These calculated values have been blurred a little, so none is exact

bixbyite In2O3 [Ia-3], substitutional gallium on the indium sublattice next to tungsten replacing an indium atom by approximate HSE06 -> binding energy of the neutral pair 0.54 eV
wurtzite GaN, Sn_Ga-N_i complex by approximate HSE06 -> binding energy of the complex formed via Sn_Ga(+1) + N_i(+1) → Sn_Ga–N_i(+2) -1.42 eV
crystalline InGaZnO4, with Ga and Zn ordered in rows, complex of a Li_Zn substitution and Li at a Zn site by approximate HSE06 (remark: the host may rearrange around Li_Zn–Li_Zn(+1); a lower state of Li_Zn–Li_Zn(+1) may be missing) -> binding energy (positive if they attract) (Fermi level at the valence band's top) -0.12 eV
α-Al2O3 [R-3c], single Cl atom replacing O paired with a vacancy on the Al sublattice at nearest-neighbour distance by approximate HSE06 (remark: Cl_O–v_Al(+3) can rearrange into a lower defect; Cl_O–v_Al can rearrange into a lower defect; v_Al(+3) can rearrange into a lower defect; the host may rearrange around v_Al(+3); v_Al can rearrange into a lower defect) -> binding energy when E_F lies at the valence band's top 2.58 eV
rutile TiO2, Mg atom occupying a Ti site paired with a missing O atom by approximate HSE06 (remark: sensitive to the host's soft mode) -> complex binding energy for total charge 0 0.57 eV
alpha-quartz SiO2, P substituting for Si paired with a missing O atom by approximate HSE06 -> binding energy (positive if they attract) (between neutral defects) 1.86 eV
4H-SiC, As_Si-H_i pair by approximate HSE06 -> fixed-charge binding energy (q = +2) -0.24 eV
B3 AlAs, single Te atom replacing As and one Be atom in place of a host Al atom side by side by approximate HSE06 -> neutral complex dissociation energy 2.92 eV
β-Ga2O3 [C2/m], Si on the Ga sublattice paired with Mg substituting for Ga at nearest-neighbour distance by approximate HSE06 -> charge-conserving binding energy for Mg_Ga(-1) + Si_Ga(+1) → Mg_Ga–Si_Ga(0) 0.27 eV
polar orthorhombic HfO2, Ta on the Hf sublattice and N substituting for O on neighbouring sites by approximate HSE06 (remark: some electrons of N_O–Ta_Hf(-3) may be the host's own) -> fixed-charge binding energy (q = -3) -0.61 eV
monoclinic ZrO2, La-on-Zr substitution with the Mg-on-Zr substitution as its nearest neighbour by approximate HSE06 (remark: the host may rearrange around La_Zr–Mg_Zr(+1); a lower state of La_Zr–Mg_Zr(+1) may be missing; the host may rearrange around La_Zr(+2); the host may rearrange around Mg_Zr(+2)) -> complex binding energy with E_F at the host's own trapped hole's level 0.36 eV
diamond cubic Si [Fd-3m], Na at an interstitial site paired with a single Pt atom replacing Si at nearest-neighbour distance by approximate HSE06 -> binding energy (positive if they attract) (between neutral defects) 1.04 eV
zinc-blende GaAs, Si_As substitution next to a tin atom occupying a gallium site by approximate HSE06 -> binding energy, neutral complex from neutral partners 2.24 eV
α-SnO [P4/nmm], H_i-H_i pair by approximate HSE06 -> binding energy (positive if they attract) (H_i(+1) + H_i(+1) → H_i–H_i(+2)) 0.41 eV
wurtzite ZnO, vacancy on the Zn sublattice next to the Mg_Zn substitutional defect by approximate HSE06 -> binding energy (positive if they attract) (between neutral defects) -0.02 eV
germanium, P at a site normally held by Ge directly beside the Al-on-Ge substitution by approximate HSE06 -> binding energy associated with Al_Ge(-1) + P_Ge(+1) → Al_Ge–P_Ge(0) 1.23 eV